Machine-learning estimates, not calculations

## monoclinic HfO2 [P21/c], Ca on Hf's site next to Fe on Hf's site
ML-predicted DFT-HSE06 results
remark: shallow levels aren't counted
(-2/-3) triple acceptor level above the valence band: 1.8 eV

## 3C-silicon carbide, As substitutional on C neighboring a Mn interstitial
surrogate DFT-HSE06 results
remark: shallow levels aren't counted
(+2/+1) double donor level above the valence band: 1.34 eV

## monoclinic zirconia [No. 14], Sc substitutional on Zr neighboring a Cr interstitial
ML-estimated DFT-HSE06 results
remark: shallow levels aren't counted
(+1/0) donor level above the valence band: 3 eV

## HfZrO4 (HZO) [No. 7], N substitutional on O neighboring a native Zr interstitial, long-range-ordered alloy
surrogate DFT-HSE06 results
remark: shallow levels aren't counted
(+1/-1) transition level above the valence band: 4.61 eV

## bixbyite In2O3 [Ia-3], Na on In's site next to interstitial O
estimated DFT-HSE06 results
remark: shallow levels aren't counted
(+2/+1) double donor level above the valence band: 0.43 eV

## zinc-blende gallium arsenide [No. 216], Hf substitutional on Ga neighboring a vacant Ga site
surrogate DFT-HSE06 results
remark: shallow levels aren't counted
(-1/-2) double acceptor level above the valence band: 0.45 eV

## bixbyite yttrium oxide, Si substitutional on Y neighboring a Be interstitial
estimated DFT-HSE06 results
remark: shallow levels aren't counted
(-1/-2) double acceptor level above the valence band: 5.33 eV

## theta-alumina, Si substitutional on O neighboring an Y substitutional on Al
ML-estimated DFT-HSE06 results
remark: shallow levels aren't counted
(+1/0) donor level above the valence band: 2.85 eV

## wurtzite zinc oxide, vacant Zn site neighboring a C interstitial
estimated DFT-HSE06 results
remark: shallow levels aren't counted
(+2/+1) double donor level above the valence band: 0.33 eV

## InGaZnO4 (IGZO) [No. 10], Sb substitutional on Zn neighboring a Si substitutional on Ga, long-range-ordered alloy
surrogate DFT-HSE06 results
remark: shallow levels aren't counted
(+4/+2) transition level above the valence band: 1.76 eV

## α-quartz silica, F substitutional on O neighboring a Cu interstitial
ML-DFT-HSE06 results
remark: shallow levels aren't counted
(+2/0) transition level above the valence band: 3.35 eV

## CuAu-I ordered InGaAs2 [P-4m2], Li on In's site next to interstitial As, an ordered alloy
estimated DFT-HSE06 results
remark: shallow levels aren't counted
(0/-1) acceptor level above the valence band: 0.6 eV

## cubic BAs [F-43m], Nb on B's site next to interstitial Cu
ML-predicted DFT-HSE06 results
remark: shallow levels aren't counted
(0/-1) acceptor level above the valence band: 1.76 eV

## diamond cubic Si [Fd-3m], interstitial Co next to interstitial F
ML-DFT-HSE06 results
remark: shallow levels aren't counted
(+2/0) transition level above the valence band: 0.26 eV

## 2H-tungsten diselenide [No. 194], Li substitutional on W neighboring a Mg substitutional on W
ML-predicted DFT-HSE06 results
remark: shallow levels aren't counted
(-2/-3) triple acceptor level above the valence band: 1.3 eV

## tetragonal germanium dioxide, Ca substitutional on Ge neighboring a S substitutional on O
ML-estimated DFT-HSE06 results
remark: shallow levels aren't counted
(0/-1) acceptor level above the valence band: 1.89 eV

## 2H-tungsten disulfide, Ge substitutional on W neighboring an O substitutional on S
ML-estimated DFT-HSE06 results
remark: shallow levels aren't counted
(-1/-2) double acceptor level above the valence band: 0.65 eV

## beta-silicon nitride [No. 176], Na substitutional on Si neighboring a Zr substitutional on Si
ML-predicted DFT-HSE06 results
remark: shallow levels aren't counted
(0/-1) acceptor level above the valence band: 0.9 eV

## tetragonal tin monoxide, Be interstitial neighboring a H interstitial
ML-DFT-HSE06 results
remark: shallow levels aren't counted
(+3/+2) triple donor level above the valence band: 0.51 eV

## cubic scandium oxide, Al substitutional on Sc neighboring a Te substitutional on O
ML-predicted DFT-HSE06 results
remark: shallow levels aren't counted
(+2/0) transition level above the valence band: 2.02 eV

## h-BN [P63/mmc], Cl on N's site next to interstitial Na
surrogate DFT-HSE06 results
remark: shallow levels aren't counted
(+3/+1) transition level above the valence band: 2.1 eV

## beta-Ga2O3 [C2/m], Ba on Ga's site next to P on Ga's site
ML-DFT-HSE06 results
remark: shallow levels aren't counted
(+1/-1) transition level above the valence band: 3.96 eV

## wurtzite aluminum nitride [No. 186], Fe substitutional on Al neighboring an O substitutional on N
ML-predicted DFT-HSE06 results
remark: shallow levels aren't counted
(0/-2) transition level above the valence band: 5.42 eV

## C (carbon) [No. 227], Cl interstitial neighboring a F interstitial
ML-estimated DFT-HSE06 results
remark: shallow levels aren't counted
(0/-1) acceptor level above the valence band: 4.14 eV